Surrogate-model predictions

ML-r2SCAN+rVV10 gives the interface between lanthanum(001) and potassium chloride (001) (rock salt structure) (remark: this method failed a lab check: a work of adhesion's change between two substrates) a work of separation of 0.37 J/m².
ML-r2SCAN+rVV10 predicts that a cubic scandium monosulfide (100)/cubic nickel monoaluminide (110) junction has a work of separation of 1.46 J/m².
ML-r2SCAN+rVV10 predicts that a monoclinic Nb2Se3(10-1)/monoclinic tantalum oxynitride (100) junction (remark: this method failed a lab check: work of separation) has a work of separation of 0.54 J/m².
ML-r2SCAN+rVV10 predicts that a hexagonal yttrium diboride (10-11)/monoclinic lanthanum niobate (110) junction (remark: this method failed a lab check: work of separation) has a work of separation of 1.63 J/m².